Crystal, Space group, Case, Functional, Remark, Result
"amorphous SiO2/HfO2 with a mixed-oxide dipole layer (75% Si, 25% Tm)", -, -, ML-r2SCAN, a learned potential made the glass; this method failed a lab check; the HfO2 is largely crystalline, threshold shift -0.173 V
2L-V2Te3, -, -, ML-r2SCAN+rVV10, this method failed a lab check, work of separation 0.343 J/m²
amorphous Al62Si20Ta18 oxide, -, -, ML-r2SCAN+rVV10, a learned potential made the glass, Young's modulus 116 GPa
film of BeCu on β-Ga2O3(100), -, -, ML-r2SCAN with HSE06 band edges, this method failed a lab check, electron barrier 0.04 eV
ZnCr2Ge2, P-6m2, "neutral Zn vacancy, Zn-rich", ML-r2SCAN, -, formation energy 0.60 eV
Al4Te3PdSe6S2, "C2/m, No. 12", -, ML-r2SCAN, -, mean linear thermal expansion at 300 K 14.3 ppm/K
ZnAlPS, "R3m, No. 160", -, ML-HSE06, -, estimated band gap 2.97 eV
Ti5C4H, C2/m, (001) surface, ML-r2SCAN, -, work function 3.53 eV
LiNd2S3(10-1) surface, "C2/m, No. 12", -, ML-r2SCAN, -, work function 2.62 eV
amorphous Sb6Se91O3, -, -, ML-r2SCAN with HSE06's shift, a learned potential made the glass; this method failed a lab check, estimated Tauc gap 1.38 eV
K5AgO2Te, "P4/mmm, No. 123", -, ML-r2SCAN+rVV10, -, estimated band gap 1.72 eV
Ru3As6TeO24, "R3, No. 146", -, ML-r2SCAN, without LO-TO splitting, highest zone-center phonon 926 cm-1